Approximate values from a learned model for possibly hypothetical materials (not simulated directly).

* melt-quenched amorphous tin-germanium-selenium (8 at.% Sn, 26 at.% Ge and 66 at.% Se): ML-r²SCAN+rVV10 (remark: a learned potential made the glass) modulus of elasticity 17 GPa
* Zn0.4375Mg0.5625Te/CdS0.125Te0.875 on CdTe(001): ML-HSE06 + SOC (remark: this method failed a lab check) conduction band lineup (CdS$_{0.125}$Te$_{0.875}$ measured from Zn$_{0.4375}$Mg$_{0.5625}$Te) -0.9 eV